Machine-learning estimates, not calculations

ML-predicted r2SCAN+rVV10 gives cubic TiN(100) on top of hexagonal MoC(10-10) a work of interfacial separation of 2.23 J m⁻².
ML-predicted r2SCAN+rVV10 gives a film of In(101) on MoO3(100) (remark: this method failed a lab check: a work of adhesion's change between two substrates) a work of separation (WoS) of 0.78 J m⁻².
ML-predicted r2SCAN+rVV10 predicts that cubic BP(110) on top of hexagonal BeO(10-10) has a work of interfacial separation of 0.91 J m⁻².
ML-predicted r2SCAN+rVV10 predicts that Cu3Au-type NbIr3(111) on top of tetragonal NbRu(110) has a work of interfacial separation of 5.34 J m⁻².
ML-predicted r2SCAN+rVV10 gives P6/mmm HfB2(0001) on Fd-3m Ge(100) (remark: this method failed a lab check: work of separation) a work of interfacial separation of 3.27 J m⁻².
ML-predicted r2SCAN+rVV10 gives hexagonal Pt2B(0001) on top of L12 Ni3Si(100) a work of interfacial separation of 4.48 J m⁻².
ML-predicted r2SCAN+rVV10 gives hexagonal Ru(0001) on top of body-centered cubic Na(100) a work of interfacial separation of 1.51 J m⁻².
ML-predicted r2SCAN+rVV10 gives α-CaF2(110) on top of cubic antiperovskite Na3OCl(110) a work of interfacial separation of 0.77 J m⁻².
ML-predicted r2SCAN+rVV10 gives tetragonal Ta3B2(100) on top of orthorhombic Rh2S3(001) (remark: this method failed a lab check: work of separation) a work of interfacial separation of 3.74 J m⁻².
ML-predicted r2SCAN+rVV10 predicts that cubic Nb3Pt(100) on top of trigonal BaMg2P2(0001) (remark: this method failed a lab check: work of separation) has a work of interfacial separation of 2.31 J m⁻².
ML-predicted r2SCAN+rVV10 gives orthorhombic CaAg(111) on top of tetragonal Ba2Nb5O9(001) a work of interfacial separation of 1.81 J m⁻².
ML-predicted r2SCAN+rVV10 gives face-centered cubic Au(111) on top of MgCu2-type HfMo2(100) a work of interfacial separation of 3.91 J m⁻².